# Predictions of a model fitted to DFT for materials that may not exist (not first-principles results)

With ML-r2SCAN, we obtain for CoIr2Pd(0001) (#160) a surface energy of 1.65 J/m2.
Calculations on melt-quenched amorphous Si0.54Y0.38Ca0.08O1.73 with ML-r2SCAN with HSE06's shift (remark: a learned potential made the glass; this method failed a lab check) yield a predicted Tauc gap of 6.38 eV.
With ML-r2SCAN+rVV10, we obtain for AgLaOS (001)/TeO2 (101) (remark: this method failed a lab check) a work of separation of 0.81 J/m².
Calculations on melt-quenched amorphous magnesium zirconium silicon oxynitride (Zr/(Mg+Zr+Si) = 0.06, Si/(Mg+Zr+Si) = 0.03, N/(N+O) = 0.5) with ML-r2SCAN with HSE06's shift (remark: a learned potential made the glass; this method failed a lab check) yield a predicted Tauc gap of 2.79 eV.